Formula & Symmetry & System & Method & γ$_{surf}$ [J m⁻²] \\
\hline
(10$\bar{1}$0)-oriented ScZrCu$_2$As$_3$ surface & P6$_3$mc & - & ML-r2SCAN+rVV10 & 1.12 \\
(0 2 1)-oriented LiTlHgS$_2$ surface & C2/m & - & ML-r2SCAN+rVV10 & 0.32 \\
BaSrSnGe2 & P3121 & (21-30) surface & ML-DFT-r2SCAN & 0.60 \\
(0 0 1)-oriented BeIn$_4$Se$_7$ surface & C2 & - & ML-DFT-r2SCAN & 0.44 \\
(11$\bar{2}$2)-oriented SrSb$_2$O$_6$ surface & P$\bar{3}$1m & - & ML-DFT-r2SCAN & 1.07 \\
(0 0 1)-oriented SrZn$_2$AlGe surface & I4mm & - & ML-DFT-r2SCAN & 1.04 \\
(1 1 6)-oriented Ga$_2$InP$_3$ surface & I$\bar{4}$m2 & - & ML-DFT-r2SCAN & 0.84 \\
ZrRuRhAl & F-43m & (311) surface & ML-DFT-r2SCAN & 2.56 \\
(11$\bar{2}$0)-oriented Sc$_3$Sr$_3$As$_2$P$_4$ surface & P$\bar{6}$2m & - & ML-r2SCAN+rVV10 & 0.94 \\
(1 0 0)-oriented P$_4$O$_7$ surface & P2$_1$/c & - & ML-DFT-r2SCAN & 0.08 \\
(0 0 1)-oriented TiMnB$_2$Mo$_2$O$_{10}$ surface & C2 & - & ML-DFT-r2SCAN & 1.11 \\
(1 3 1)-oriented Y$_7$Hf$_3$Al$_6$Ge$_4$ surface & Cmmm & - & ML-DFT-r2SCAN & 1.44 \\
(1 0 1)-oriented MgFeAu$_6$ surface & I4mm & - & ML-DFT-PBEsol & 1.19 \\
(1 0 0)-oriented Cu$_2$CaGeTe$_2$Se$_2$ surface & C2 & - & ML-r2SCAN+rVV10 & 0.41 \\
(2 0 1)-oriented Tl$_2$TiO$_3$ surface & Pnma & - & ML-r2SCAN+rVV10 & 0.42 \\
(1 1 0)-oriented FeNb$_2$Si$_2$C$_2$ surface & Cmmm & - & ML-DFT-r2SCAN & 1.83 \\
(0 0 1)-oriented Ca$_3$Au$_4$In$_7$ surface & C2/m & - & ML-DFT-r2SCAN & 0.76 \\
(2$\bar{1}$$\bar{1}$3)-oriented HfTiSn$_2$O$_6$ surface & R3 & - & ML-DFT-r2SCAN & 0.65 \\
(1 1 2)-oriented Zr$_6$Ru$_5$Pd surface & Immm & - & ML-DFT-r2SCAN & 2.00 \\
(1 0 0)-oriented CdTe$_2$ surface & Pa$\bar{3}$ & - & ML-DFT-r2SCAN & 0.21 \\
PtHfS4 & R-3m & (10-11) surface & ML-DFT-r2SCAN & 0.57 \\
(0 0 1)-oriented ZrSiSe surface & P4/nmm & - & ML-r2SCAN+rVV10 & 0.30 \\
B5AsN4 & P1 & (001) surface & ML-DFT-r2SCAN & 0.16 \\
Sr2ZnSi3 & Fmmm & (010) surface & ML-DFT-r2SCAN & 0.99 \\